Values estimated by a neural network for known or invented materials (not simulated directly)

When CuNiTeMo3O10 (P1, no. 1) is calculated with ML-r2SCAN+U+rVV10, the compression modulus is 78 GPa.
When Ca8RhAu2 (Cm) is calculated with ML-r2SCAN, the predicted energy gap is 0.00 eV.
We ran ML-r2SCAN on Cd6OHS5Br (P21/m, no. 11) and found that its electronic dielectric permittivity εel (r2SCAN meta-GGA) is 5.04.
We ran ML-r2SCAN on the (110) facet of Nb2SrKO6 (Fm-3m, no. 225) and found that its γ_surf is 1.40 J/m².
When ScYN2 (R-3m, no. 166) (temperature: 300 K) is calculated with ML-r2SCAN, the lattice contribution to thermal conductivity in the isotopically pure limit is 14.9 W/(m·K).
We ran ML-r2SCAN on the (116) facet of PtMn2 (I41/amd, no. 141) and found that its γ_surf is 1.73 J/m².
We ran ML-r2SCAN on Ru2ZnSi (Fm-3m) and found that its predicted energy gap is 0.00 eV.
When AlCa2Sr2 (Immm, no. 71) is calculated with ML-r2SCAN, the plasma energy is 2.48 eV.